Surrogate-model predictions

[ML-estimated HSE06] zinc-blende GaAs, Al on Ga's site next to P on Ga's site: energy gain upon Al_Ga(0) + P_Ga(+1) → Al_Ga–P_Ga(+1) = 0.03 eV
[estimated HSE06] ferroelectric orthorhombic HfO2, vacancy on the Hf sublattice as a nearest neighbour of Be at a site normally held by Hf: energy lowering upon pairing, Be_Hf(0) + v_Hf(0) → Be_Hf–v_Hf(0) = 1.84 eV
[estimated HSE06] BN in F-43m, Y_B-C_i pair: binding energy (positive if they attract) (Y_B(0) + C_i(-1) → Y_B–C_i(-1)) = 1.34 eV
[ML-estimated HSE06] alpha-Al2O3 in R-3c, interstitial K next to an O interstitial: neutral binding energy = 4.43 eV
[estimated HSE06] litharge-type SnO, Co atom at an interstitial site beside substitutional Hf on the Sn sublattice (remark: shallow levels aren't counted): thermodynamic charge transition level (+2/+1) from the valence band = 0.41 eV
[ML-HSE06] 3C-SiC in F-43m, complex of boron in place of one silicon atom and magnesium on the carbon site: complex binding energy, B_Si(0) + Mg_C(+2) → B_Si–Mg_C(+2) = 3.04 eV
[surrogate HSE06] rhombohedral LaAlO3, one Ca atom in place of a host La atom immediately neighbouring Mn on the La sublattice: binding energy with the Fermi level at the conduction band's bottom = -0.15 eV
[ML-predicted HSE06] alpha-GaN, Nb-on-Ga substitution directly beside a single Se atom replacing N: stabilization energy of the pair in Nb_Ga(0) + Se_N(+1) → Nb_Ga–Se_N(+1) = 0.42 eV
[estimated HSE06] Hf0.5Zr0.5O2 in hafnia's polar orthorhombic form, with Hf and Zr in alternate (001) planes, complex of a Sc atom occupying a Hf site and a Sc_Zr substitution: complex binding energy, Sc_Hf(+1) + Sc_Zr(0) → Sc_Hf–Sc_Zr(+1) = 0.89 eV
[ML-predicted HSE06] bulk 2H-WS2, one Ta atom in place of a host W atom and a single Al atom replacing W on neighbouring sites: binding energy (attraction positive) for Al_W(-2) + Ta_W(-1) → Al_W–Ta_W(-3) = -1.03 eV
[ML-r2SCAN] quartz-type GeO2, C_O–V_O pair [-2]: hopping barrier for long-range diffusion = 3.56 eV
[ML-HSE06] monoclinic ZrO2 in P21/c, nearest-neighbour configuration of Ta on the Zr sublattice and substitutional Ti on the Zr site (remark: shallow levels aren't counted): CBM-referenced depth of ε(-1/-2) = 0.07 eV
[ML-predicted HSE06] crystalline InGaZnO4, with Ga and Zn ordered in rows, Be in place of one In atom paired with P in place of one Ga atom: association energy for Be_In(-1) + P_Ga(+2) → Be_In–P_Ga(+1) = 0.78 eV
[ML-predicted HSE06] wurtzite ZnO in P63mc, nearest-neighbour configuration of substitutional In on the Zn site and La on the Zn sublattice: binding energy (positive if they attract) (between neutral defects) = -0.43 eV
[estimated r2SCAN] ZnSe in F-43m, vacancy-mediated Ni_Zn (V_Zn partner) [-2], zinc-blende: migration barrier = 1.37 eV
[ML-HSE06] bixbyite In2O3, F interstitial beside an O vacancy: binding energy (positive if they attract) (v_O(+2) + F_i(-1) → v_O–F_i(+1)) = 1.51 eV
[ML-estimated r2SCAN] Si, Zr atom at an interstitial site carrying total charge +2, diamond-cubic: migration barrier = 1.89 eV
[ML-predicted HSE06 hybrid DFT] zinc-blende SiGe, pair made of B substituting for Ge and interstitial vanadium, alloy with ordered site occupancy: association energy (neutral pair from neutral constituents, positive if bound) = 1.4 eV
[ML-estimated r2SCAN] SnO2, +2 state of W in interstitial configuration, rutile: diffusion barrier = 1.64 eV
[ML-r2SCAN] YOF in R-3m, S in interstitial configuration in charge state 0, rhombohedral: migration energy = 1.05 eV
[estimated HSE06] HfSiO4 in I41/amd, P_Hf-N_i pair: binding energy of the complex formed via P_Hf(+1) + N_i(-1) → P_Hf–N_i(0) = 2.19 eV
[ML-HSE06] ZB InP, complex of a Ge atom occupying an In site and a Co_i interstitial (remark: shallow levels aren't counted): energy of the +2/+1 transition above the valence band top = 1.34 eV
[ML-estimated HSE06] beta-Ga2O3, C on O's site next to Mo on Ga's site (remark: shallow levels aren't counted): transition level above valence band (+5/+4) = 1.59 eV
[ML-estimated HSE06] bromellite (BeO), one Zr atom in place of a host Be atom with one Y atom in place of a host Be atom as its nearest neighbour (remark: shallow levels aren't counted): ε(+3/+2) above the valence band maximum = 5.1 eV